ML-r2SCAN+rVV10 predicts that BePa2Se6 (P-31m) has a DFT+SOC formation energy of -1.30 eV/atom. ML-DFT (r2SCAN) gives LiNbO3 (lithium niobate) (C2/m) a DFT+SOC formation energy of -2.77 eV/atom. ML-DFT (r2SCAN) predicts that SrMg2YGa4 (R-3m) has a DFT+SOC formation energy of -0.41 eV/atom. ML-r2SCAN+rVV10 gives CdGaAsO (P21/c) a DFT+SOC formation energy of -0.92 eV/atom.